Output of a DFT surrogate for materials that may not exist (not first-principles results):

Gd4Lu6Mg5O20 [P-31m] by ML-r2SCAN meta-GGA => zero-point vibrational energy (ZPVE) 60.2 meV/atom
Co₈H₂₄IrPt₃ [#25] by ML-r2SCAN+U => estimated a_V (lowest direct gap) 1.21 eV
NaCrRuS₂ [#81] by ML-r2SCAN meta-GGA => elastic constant C66 34.2 GPa
Zr6AuHg2 [P-62m] by ML-r2SCAN meta-GGA => imaginary dielectric function ε_2 (interband only) at 1 eV 30.8